Cs3NiF7 (P4/mbm) / ML-r2SCAN+U / bulk modulus 28 GPa